Estimates from a network trained on simulations for known or invented materials:

Hf0.83Ca0.17O0.579N0.834 glass by ML-r²SCAN+rVV10 (remark: a learned potential made the glass) => tensile modulus 143 GPa
Zr2AlSi2Ni4As3 (100) (Pmm2, #25) by ML-r²SCAN+rVV10 => surface energy σ 1.81 J/m^2
Nb2ZnAu2 (I4/mmm, #139) by ML-r2SCAN meta-GGA => incompressibility 164 GPa
Y2TiN2 (P4/nmm, #129) by ML-r2SCAN meta-GGA => incompressibility 140 GPa
Sc2InC (P63/mmc), (0001) surface by an ML model of the study of adsorption in HSE06+D4 (starting from r²SCAN's structures) => HSE06-D4 adsorption energy of CO -3.03 eV
amorphous B2O3 on InSb by ML-r²SCAN with hybrid band edges (remark: a learned potential made the glass; this method failed a lab check) => CBM of B2O3 relative to InSb 5.11 eV
InPO4 (Imma), (101) surface by ML-r²SCAN+rVV10 => IP 7.49 eV
NiSnIrO6 (P-31c, #163) by ML-HSE06 hybrid DFT => estimated electronic band gap 1.22 eV
Ir(111)/orthorhombic perovskite-type LaInO3(100) interface by ML-r²SCAN+rVV10 with HSE06 band edges => E_c − E_F at the interface 1.94 eV
Ba3Yb3Ag6Se4 (P4322) by ML-r2SCAN meta-GGA => heat of formation -1.15 eV per atom
BaAl4S7 (Pmn2_1, #31) by ML-r2SCAN meta-GGA => hole mass 2.82 m0
Nb2Sn (P6_3/mmc, #194) by ML-r2SCAN meta-GGA => estimated electronic band gap 0.00 eV
P63/mmc MgMoN2(0001) on P-3m1 ZrSe2(0001) by ML-r²SCAN+rVV10 (remark: this method failed a lab check) => interfacial work of separation 1.34 J/m^2
66.7In2O3–13.3SnO2–11.7ZnO–8.3SiO2 glass (mol%) by ML-r²SCAN+rVV10 (remark: a learned potential made the glass) => per-atom formation energy -1.84 eV per atom
RbSr2AsI2 (P-6m2) by ML-r2SCAN meta-GGA => estimated electronic band gap 1.78 eV
Nb2Rh2GaBi (I-42d) by ML-DFT (PBEsol) => heat of formation -0.39 eV per atom
CuInS2(101) covered by Li(100) by ML-r²SCAN+rVV10 (remark: this method failed a lab check) => interfacial work of separation 2.05 J/m^2
LiAlF4 (P21/c) by ML-r2SCAN meta-GGA => shear modulus G 51 GPa
TmMoB2 (Pnma, #62) by ML-r2SCAN meta-GGA (remark: 4f levels left out) => estimated electronic band gap 0.00 eV
Sb26As17Al5Se52 glass by ML-r²SCAN+D3 (remark: a learned potential made the glass) => ΔE_form -0.18 eV per atom
Zr4Ta6Ir3Ru3 (211) (F-43m, #216) by ML-r2SCAN meta-GGA => r²SCAN adsorption energy of NH3 -1.48 eV
SrMn6Ru6 (F-43m) by ML-r2SCAN meta-GGA => heat of formation 0.03 eV per atom
Ag2SnTeS2 (Imm2, #44), substitutional Sb impurity at the Sn site by ML-r²SCAN+rVV10 with HSE06 band edges (remark: further charges may be stable) => charge-state transition level (0/+) referenced to the VBM 0.46 eV
ZrI2Br (C2/m) by ML-r2SCAN meta-GGA => hole mass 2.32 m0
BL Na2WS4 by ML-r²SCAN+rVV10 (remark: this method failed a lab check) => work of adhesion 0.218 J/m^2
Li16CrSnSb3Se7 (P-1, #2), T = 300 K by ML-r2SCAN meta-GGA => lattice thermal conductivity without isotope scattering 1.49 W/m-K
CuS contact on Si(001) by ML-r²SCAN with HSE06 band edges (remark: this method failed a lab check) => E_c − E_F at the interface 0.34 eV
ordered Hg0.25Cd0.75Se (I-42m, #121), (Cd_Hg + Hg_Cd) defect complex, charge: 0 by ML-r²SCAN+rVV10 => E_f (close antisite pair) 0.02 eV
Be5Au contact on diamond(110) by ML-r²SCAN with HSE06 band edges (remark: this method failed a lab check) => E_c − E_F at the interface 4.46 eV
Na2CeSb2 (01-12) (P-3m1, #164) by ML-r2SCAN meta-GGA => surface energy σ 0.42 J/m^2
Cd(0001)–1L PdSe2 interface by ML-r²SCAN+rVV10 with HSE06 band edges (remark: this method failed a lab check) => E_c − E_F at the interface 0.60 eV
LiAu2Tl (Cmcm, #63) by ML-r2SCAN meta-GGA => shear modulus G 12.9 GPa